ML estimates for known or invented materials (not calculations)

compound  space group  functional  spin-splitting parameter α of the valence band [eV Å]
Ba3(AsO4)2  I4/m  ML-r2SCAN with spin–orbit coupling  0.0000
Ag₅H₆N₂OSe  P2₁/c  ML-r2SCAN with spin–orbit coupling  0.0000
Ag₃Cr₂Al₃NbBa₄S₁₅  P321  ML-r2SCAN with spin–orbit coupling  0.0799
Zn₂Ca₂LiSi₃As₇  P6₃/mmc  ML-r2SCAN with spin–orbit coupling  0.0000